Within ML-r2SCAN+rVV10, TaCO4 (No. 14) is found to have a predicted smallest valence-to-conduction band separation at the same k-point of 3.2 eV.

Ge12H9BrN2O4 (P-1) was studied in ML-HSE06, where its predicted smallest valence-to-conduction band separation at the same k-point equals 2.6 eV.

Cd9CaCs12Br34 (No. 216) was studied in ML-r2SCAN+rVV10, where its predicted smallest valence-to-conduction band separation at the same k-point equals 1.6 eV.

CrSiON (Pmc21) was studied in ML-r2SCAN, where its predicted smallest valence-to-conduction band separation at the same k-point equals 0.5 eV.

Within ML-HSE06, Al2AgCsTe4 (No. 152) is found to have a predicted smallest valence-to-conduction band separation at the same k-point of 2.4 eV.

Within ML-HSE06, PbCdTi2Sr5O11 (No. 2) is found to have a predicted smallest valence-to-conduction band separation at the same k-point of 3.9 eV.

Ru2InCa3O9 (No. 163) was studied in ML-HSE06, where its predicted smallest valence-to-conduction band separation at the same k-point equals 1.3 eV.

Within ML-r2SCAN, ZnCaO2 (No. 62) is found to have a predicted smallest valence-to-conduction band separation at the same k-point of 2.7 eV.

Cr6Ba2O11 (No. 58) was studied in ML-r2SCAN+U, where its predicted smallest valence-to-conduction band separation at the same k-point equals 2.2 eV.

ScMgFrF6 (No. 74) was studied in ML-r2SCAN, where its predicted smallest valence-to-conduction band separation at the same k-point equals 7.2 eV.

Within ML-HSE06, InZnSbSe (No. 160) is found to have a predicted smallest valence-to-conduction band separation at the same k-point of 0.6 eV.

Within ML-HSE06, NiY6Si2S14 (No. 143) is found to have a predicted smallest valence-to-conduction band separation at the same k-point of 2.9 eV.

Sr6Ca3Ti2SbO14 (C2/m) was studied in ML-HSE06, where its predicted smallest valence-to-conduction band separation at the same k-point equals 1.2 eV.

Mo3Hf5O19 (No. 5) was studied in ML-HSE06, where its predicted smallest valence-to-conduction band separation at the same k-point equals 3.9 eV.

Within ML-r2SCAN, Mg5Si2GeI2O14 (No. 2) is found to have a predicted smallest valence-to-conduction band separation at the same k-point of 3.0 eV.

Within ML-HSE06, Mn13O20 (No. 197) is found to have a predicted smallest valence-to-conduction band separation at the same k-point of 1.9 eV.

Within ML-r2SCAN, CaMgS2F2 (Cmm2) is found to have a predicted smallest valence-to-conduction band separation at the same k-point of 2.2 eV.

Within ML-r2SCAN+rVV10, Ag2SiS3 (No. 14) is found to have a predicted smallest valence-to-conduction band separation at the same k-point of 2.0 eV.

Within ML-r2SCAN, Zn2MgTe3 (No. 9) is found to have a predicted smallest valence-to-conduction band separation at the same k-point of 2.2 eV.

Within ML-r2SCAN+rVV10, C3H8NCsO6S (No. 14) is found to have a predicted smallest valence-to-conduction band separation at the same k-point of 5.8 eV.

TiNpKO5 (No. 15) was studied in ML-r2SCAN, where its predicted smallest valence-to-conduction band separation at the same k-point equals 1.0 eV.

Within ML-r2SCAN+U, Li2CuN4O12 (No. 51) is found to have a predicted smallest valence-to-conduction band separation at the same k-point of 2.2 eV.

MnMgO2 (No. 122) was studied in ML-r2SCAN+U, where its predicted smallest valence-to-conduction band separation at the same k-point equals 2.1 eV.

MnAs4O7 (No. 1) was studied in ML-r2SCAN+U, where its predicted smallest valence-to-conduction band separation at the same k-point equals 3.2 eV.